Calculated results with some random noise added

According to approximate HSE06, a Be–Ge defect pair (BeC–GeC) in cubic diamond (C) has a transition level above valence band (0/-1) of 4.36 eV. At the approximate HSE06 level, Na on Zn's site next to S on O's site in wurtzite ZnO (P63mc) shows a transition level above valence band (+3/+1) of 0.39 eV. According to approximate HSE06, a La–vacancy defect pair (LaAl–VO) in corundum (Al2O3) (remark: a lower state of La_Al–v_O(+3) may be missing) has a transition level above valence band (+3/+2) of -0.04 eV. According to approximate HSE06, S on N's site next to a vacancy of N in wurtzite GaN (P63mc) has a transition level above valence band (+1/0) of 3.1 eV. At the approximate HSE06 level, an Y-on-Hf substitution (YHf) in HfO2 (Pca2_1) (remark: the host may rearrange around Y_Hf(+1)) shows a transition level above valence band (+1/0) of 0.05 eV. At the approximate HSE06 level, a Cl–vacancy defect pair (ClC–VC) in 4H-SiC (P6_3mc) (remark: Cl_C–v_C(+4) may not be converged) shows a transition level above valence band (+4/+3) of -0.23 eV. According to approximate HSE06, N on Si's site next to interstitial O in diamond cubic Si (Fd-3m) has a transition level above valence band (0/-1) of 1.23 eV. According to approximate HSE06, a C–Ta defect pair (CO–TaHf) in ordered Hf0.5Zr0.5O2 (Pc) (modeled as an ordered alloy) (remark: some electrons of C_O–Ta_Hf(-5) may be the host's own) has a transition level above valence band (-3/-5) of 6.09 eV. At the approximate HSE06 level, Ca on Ga's site in beta-Ga2O3 (C2/m) shows a transition level above valence band (0/-1) of 0.61 eV. According to approximate HSE06, a Cl–vacancy defect pair (ClO–VO) in baddeleyite (ZrO2) (remark: Cl_O–v_O(+5) may not be converged) has a transition level above valence band (+5/+3) of 0.4 eV. According to approximate HSE06, N on O's site next to S on O's site in alpha-quartz SiO2 (P3221) (remark: the host may rearrange around N_O–S_O(+3); N_O–S_O(+3) may not be converged; the host may rearrange around N_O–S_O(+2)) has a transition level above valence band (+3/+2) of 0.31 eV. At the approximate HSE06 level, Sc on Al's site next to a vacancy of N in wurtzite AlN (P63mc) shows a transition level above valence band (+1/0) of 3.52 eV. According to approximate HSE06, a C-on-B substitution (CB) in hexagonal BN has a transition level above valence band (+1/0) of 3.43 eV. According to approximate HSE06, a N-on-O substitution (NO) in cubic Sc2O3 has a transition level above valence band (0/-1) of 2.3 eV. At the approximate HSE06 level, N on P's site next to a vacancy of P in zinc-blende GaP (F-43m) (remark: N_P–v_P can rearrange into a lower defect) shows a transition level above valence band (+1/-1) of 0.81 eV.